The (112) surface plane of orthorhombic Mo2CoGe2 [Immm, No. 71] was studied in ML-DFT-r2SCAN, where its adsorption energy of N by r2SCAN equals -0.94 eV.
Within ML-RPBE, the (10-12) surface of Ag3Sn6As [P-3m1] is found to have an adsorption energy of H by RPBE of 0.31 eV.
Within ML-RPBE, the (02-21) surface plane of rhombohedral Hf2NAl3 [R-3m, No. 166] is found to have an adsorption energy of O by RPBE of -2.46 eV.
The (100) surface of CrGeAsO6 [P42nm] was studied in ML-RPBE, where its adsorption energy of H by RPBE equals -0.87 eV.
The (130) surface plane of orthorhombic GeSi2Se6 [Ibam, No. 72] was studied in an ML model of the study of adsorption in HSE06+D4 (starting from r2SCAN's structures), where its adsorption energy of S by HSE06+D4 equals 0.51 eV.
The (100) surface plane of tetragonal Ba5Mg4Ga4 [I4/m, No. 87] was studied in ML-RPBE, where its adsorption energy of H by RPBE equals -0.37 eV.
The (10-10) surface plane of trigonal Li7Pt2Ag9Ge6 [P3m1, No. 156] was studied in ML-RPBE, where its adsorption energy of H by RPBE equals -0.18 eV.
The (210) surface plane of cubic AuBiSb [P213, No. 198] was studied in ML-BEEF-vdW, on RPBE's structures, where its adsorption energy of H by BEEF-vdW equals 0.27 eV.
The (103) surface plane of orthorhombic TlPb3Te2 [Immm, No. 71] was studied in an ML model of the study of adsorption in HSE06+D4 (starting from r2SCAN+rVV10's structures), where its adsorption energy of H by HSE06+D4 equals 0.54 eV.
Within ML-DFT-r2SCAN, the (110) surface plane of tetragonal Ni2ZnTi [P4/mmm, No. 123] is found to have an adsorption energy of F by r2SCAN of -1.99 eV.
The (0001) surface plane of rhombohedral W7Mo [R-3m, No. 166] was studied in ML-RPBE, where its adsorption energy of H by RPBE equals -0.58 eV.
The (010) surface plane of orthorhombic Li2PbSe3 [Cmc21, No. 36] was studied in an ML model of the study of adsorption in HSE06 (starting from r2SCAN+rVV10's structures), where its adsorption energy of S by HSE06 equals 0.61 eV.
Within an ML model of the study of adsorption in HSE06 (starting from r2SCAN's structures), the (0001) surface plane of hexagonal cobalt metal [P63/mmc, No. 194] is found to have an adsorption energy of OH by HSE06 of -0.29 eV.
The (110) surface plane of cubic GePd3Ga8 [Pm-3m, No. 221] was studied in an ML model of the study of adsorption in HSE06 (starting from r2SCAN's structures), where its adsorption energy of CO by HSE06 equals -0.56 eV.
Within ML-DFT-r2SCAN, the (210) surface plane of orthorhombic GaPtAl [Pnma, No. 62] is found to have an adsorption energy of F by r2SCAN of -1.67 eV.
Within ML-RPBE, the (107) surface plane of tetragonal Nb3MoRu [I4mm, No. 107] is found to have an adsorption energy of N by RPBE of -1.90 eV.
The (10-10) surface plane of hexagonal CoTi3I2 [P63mc, No. 186] was studied in ML-RPBE, where its adsorption energy of H by RPBE equals -0.50 eV.
The (100) surface of La2Y2CoSb5 [Fm-3m] was studied in ML-RPBE, where its adsorption energy of CO by RPBE equals -0.81 eV.
Within ML-RPBE, the (0001) surface plane of rhombohedral HfScC2 [R-3m, No. 166] is found to have an adsorption energy of H by RPBE of -1.18 eV.
The (100) surface plane of orthorhombic HfVW [Imma, No. 74] was studied in ML-RPBE, where its adsorption energy of CO by RPBE equals -3.02 eV.
The (110) surface of Au2ZrAl [Fm-3m] was studied in an ML model of the study of adsorption in HSE06 (starting from r2SCAN's structures), where its adsorption energy of C by HSE06 equals 2.17 eV.
The (110) surface plane of tetragonal Rh2Al [I4/mcm, No. 140] was studied in ML-RPBE, where its adsorption energy of CO by RPBE equals -1.71 eV.
The (131) surface plane of monoclinic Sc2MoC3 [C2/m, No. 12] was studied in an ML model of the study of adsorption in HSE06+D4 (starting from r2SCAN's structures), where its adsorption energy of CO by HSE06+D4 equals -1.66 eV.
The (100) surface plane of cubic Al4As3N [P-43m, No. 215] was studied in ML-RPBE, where its adsorption energy of CO by RPBE equals -0.48 eV.
Within ML-RPBE, the (210) surface plane of Heusler MgNi2Sn is found to have an adsorption energy of S by RPBE of -1.81 eV.
Within ML-BEEF-vdW, on RPBE's structures, the (112) surface plane of tetragonal La2Rh3ZnSb4 [P-4m2, No. 115] is found to have an adsorption energy of OH by BEEF-vdW of -0.83 eV.
The (11-20) surface of BaZn5 [P6/mmm] was studied in ML-BEEF-vdW, on RPBE's structures, where its adsorption energy of H by BEEF-vdW equals -0.12 eV.
Within an ML model of the study of adsorption in HSE06+D4 (starting from r2SCAN+rVV10's structures), the (01-15) surface plane of rhombohedral BaFe2S3 [R3, No. 146] is found to have an adsorption energy of CO by HSE06+D4 of -0.88 eV.
The (210) surface plane of orthorhombic W3GaSi5 [Pnma, No. 62] was studied in ML-RPBE, where its adsorption energy of H by RPBE equals -0.38 eV.
The (10-10) surface plane of hexagonal BaPdGe [P63/mmc, No. 194] was studied in ML-RPBE, where its adsorption energy of H by RPBE equals -0.21 eV.
Within ML-RPBE, the (111) surface of YPtPb [F-43m] is found to have an adsorption energy of CH3 by RPBE of 0.55 eV.
The (102) surface plane of orthorhombic MgSiSbP [I212121, No. 24] was studied in an ML model of the study of adsorption in HSE06 (starting from r2SCAN+rVV10's structures), where its adsorption energy of H by HSE06 equals -0.39 eV.